Approximate values from a learned model for known or invented materials:

bilayer SnTe2Br2 by ML-r2SCAN+rVV10 (remark: this method failed a lab check) => interlayer separation energy 0.25 J m-2
FeBr$_3$ homobilayer by ML-r2SCAN+rVV10 (remark: this method failed a lab check) => interlayer separation energy 0.20 J m-2
LaBr$_3$ homobilayer by ML-r2SCAN+rVV10 (remark: this method failed a lab check) => interlayer separation energy 0.29 J m-2
CrS$_2$ homobilayer by ML-r2SCAN+rVV10 (remark: this method failed a lab check) => interlayer separation energy 0.39 J m-2